{"formula": "cubic InSb(110)/orthorhombic Ca2SnO4(010) heterojunction, lattice match 2", "xc": "ML-r2SCAN+rVV10 with HSE06 band edges", "valence offset (film less substrate) [eV]": 2.95}
{"formula": "SnSc4Te3", "sg": "Cmmm, #65", "case": "neutral Te monovacancy, Te-rich", "xc": "ML-DFT-r2SCAN", "defect formation energy [eV]": 3.81}
{"formula": "Ni(111) on BeAl2O4(100) (olivine structure)", "xc": "ML-r2SCAN+rVV10 with HSE06 band edges", "electron barrier [eV]": 5.25}
{"formula": "ordered SnAs0.75Sb0.25", "sg": "P4/mmm, #123", "xc": "ML-DFT-r2SCAN", "bulk modulus [GPa]": 66}
{"formula": "NaBaScCl6", "sg": "Pnna", "xc": "ML-r2SCAN and r2SCAN+rVV10", "electronic permittivity": 2.94}
{"formula": "SnHgAg2S4 (103) surface", "sg": "I-4, #82", "xc": "ML-r2SCAN+rVV10", "surface energy [J/m²]": 0.54}
{"formula": "WBiSe", "sg": "R-3m", "xc": "ML-r2SCAN+rVV10", "shear modulus [GPa]": 24.1}
{"formula": "Ga2Rh2Zr", "sg": "I4/mmm, #139", "xc": "ML-DFT-r2SCAN", "plasma frequency [eV]": 4.88}
{"formula": "monoclinic BiO2(100)/tetragonal LaCuOSe(102) junction", "xc": "ML-r2SCAN+rVV10", "remark": "this method failed a lab check", "work of separation [J/m²]": 0.88}
{"formula": "yttria (Y2O3)", "sg": "Ia-3, #206", "case": "F substitutional on O, in the growth that favours it most", "xc": "ML-r2SCAN with HSE06 band edges", "remark": "further charges may be stable", "formation energy with Fermi level in mid gap [eV]": -1.51}
{"formula": "NiY2GeO6", "sg": "R-3, #148", "xc": "ML-DFT-r2SCAN", "remark": "without LO-TO splitting", "top optical phonon [cm⁻¹]": 699}
{"formula": "Nb4BaO5F (102) surface", "sg": "P4/mmm, #123", "xc": "ML-DFT-r2SCAN", "work function [eV]": 3.03}